Surrogate-model predictions

{"formula": "zinc-blende InP", "sg": "F-43m", "case": "N on P's site next to Sn on In's site", "xc": "estimated HSE06", "binding energy when E_F lies at the valence band's top [eV]": -0.08}
{"formula": "tetragonal ZrO2", "case": "interstitially diffusing C carrying total charge -2", "xc": "ML-predicted r2SCAN", "hopping barrier for long-range diffusion [eV]": 1.51}
{"formula": "wurtzite GaN", "case": "B atom occupying a Ga site beside a B_Ga substitution", "xc": "estimated HSE06", "remark": "shallow levels aren't counted", "ε(+1/0) above the valence band maximum [eV]": 0.6}
{"formula": "diamond", "case": "nearest-neighbor pair of Ga in place of one C atom and Ga at a C site", "xc": "ML-estimated HSE06", "remark": "shallow levels aren't counted", "ε(-1/-2) referenced to the valence band edge [eV]": 4.44}
{"formula": "Ga2O3", "sg": "C2/m", "case": "N substituting O and migrating via a O vacancy with charge +3, β-phase", "xc": "estimated r2SCAN", "migration barrier [eV]": 1.93}
{"formula": "HfO2", "sg": "P21/c", "case": "Ru migration by the interstitial mechanism, monoclinic, charge +2", "xc": "ML-estimated r2SCAN", "migration enthalpy [eV]": 3.81}
{"formula": "zinc-blende SiGe", "case": "Y at a Ge site paired with a Co interstitial, an ordered alloy", "xc": "surrogate HSE06", "remark": "shallow levels aren't counted", "+1/0 charge-state transition energy above the VBM [eV]": 0.05}
{"formula": "In2O3", "sg": "Ia-3", "case": "+1 state of interstitially diffusing Co, bixbyite", "xc": "surrogate r2SCAN", "activation energy for migration [eV]": 0.83}
{"formula": "diamond cubic elemental silicon", "sg": "Fd-3m", "case": "vanadium at an interstitial site next to nitrogen on a lattice site", "xc": "ML-predicted HSE06", "Eb for (N_Si-vanadium_i)^{+} formed from N_Si^{0} + vanadium_i^{+} (energy released on pairing) [eV]": 1.89}
{"formula": "rock-salt MgO", "case": "Li_Mg-S_O complex", "xc": "ML-predicted HSE06", "E_B (neutral) [eV]": 1.33}
{"formula": "h-BN", "sg": "P63/mmc", "case": "As_B-N_B pair", "xc": "estimated HSE06", "remark": "shallow levels aren't counted", "transition level above valence band (+2/+1) [eV]": 1.92}
{"formula": "bixbyite Y2O3", "case": "B substituting for Y and interstitial H side by side", "xc": "ML-estimated HSE06", "energy gain upon B_Y(+2) + H_i(+1) → B_Y–H_i(+3) [eV]": 0.5}